Predictions of a model fitted to DFT for materials that may not exist.

Compound & Symmetry & Theory & ω$_p$ [eV] \\
\hline
HfRh$_4$Zn$_3$ & No. 123 & ML-DFT-r2SCAN & 4.6 \\
K$_2$Ag & No. 14 & ML-DFT-r2SCAN & 2.3 \\
ZrTa$_2$Nb$_6$ & No. 12 & ML-DFT-r2SCAN & 5.5 \\
Sc5Ir6Sn & Immm & ML-DFT-r2SCAN & 3.3 \\